Surrogate-model predictions

estimated r2SCAN+rVV10 gives P6222 NbGe2(10-10) on Pm-3m Ti3AlN(100) an ideal work of separation of 3.13 J/m2.
estimated r2SCAN+rVV10 gives P6_3/mmc palladium monotelluride (0001) with a Pm-3m CuAu3(111) overlayer an ideal work of separation of 1.92 J/m2.
estimated r2SCAN+rVV10 gives P6_3/mmc thallium(0001) with a P6_3/mmc Ta4AlC3(0001) overlayer an ideal work of separation of 2.22 J/m2.
estimated r2SCAN+rVV10 gives Cmcm yttrium monosilicide (010) with an Im-3m molybdenum(110) overlayer an ideal work of separation of 2.62 J/m2.
estimated r2SCAN+rVV10 gives Fm-3m TaN(100) on P63mc ZnS(0001)A (remark: this method failed a lab check: work of separation) an ideal work of separation of 0.79 J/m2.
estimated r2SCAN+rVV10 predicts that Fm-3m calcium(111) with a Pm-3m SrMg(111) overlayer has an ideal work of separation of 1.08 J/m2.
estimated r2SCAN+rVV10 gives I4/m Zr5Te4(100) on Pnma LaYO3(110) (remark: this method failed a lab check: work of separation) an ideal work of separation of 1.16 J/m2.
estimated r2SCAN+rVV10 gives the interface between palladium(111) and C49-structured titanium disilicide (111) (remark: this method has passed no lab check, and failed one on pairs that react) an ideal work of separation of 4.1 J/m2.
estimated r2SCAN+rVV10 gives R-3m KNdS2(10-14) with a P6_3/mmc tantalum disulfide (0001) overlayer (remark: this method failed a lab check: work of separation) an ideal work of separation of 0.52 J/m2.
estimated r2SCAN+rVV10 gives P63/mmc Ta2GaC(0001) on P63/mmc NiAs(10-11) an ideal work of separation of 4.14 J/m2.
estimated r2SCAN+rVV10 gives Pnma thorium disulfide (011) with an Ama2 Sr2SnS4(010) overlayer an ideal work of separation of 0.86 J/m2.
estimated r2SCAN+rVV10 predicts that Pca2_1 hafnium oxide (100) with an I-4 Zr3Te(100) overlayer (remark: this method failed a lab check: work of separation) has an ideal work of separation of 1.66 J/m2.
estimated r2SCAN+rVV10 predicts that Pnma HfSi(001) on Fm-3m Cu(111) has an ideal work of separation of 3.06 J/m2.
estimated r2SCAN+rVV10 gives P63/mmc Sr(0001) on P4/mbm Hf3Si2(100) an ideal work of separation of 1.66 J/m2.
estimated r2SCAN+rVV10 predicts that Fm-3m Rh(111) on I-42d CaGeN2(001) (remark: this method failed a lab check: work of separation) has an ideal work of separation of 2.85 J/m2.
estimated r2SCAN+rVV10 predicts that R-3m AgScO2(11-20) on I-42m Cu2CdGeTe4(103) has an ideal work of separation of 0.86 J/m2.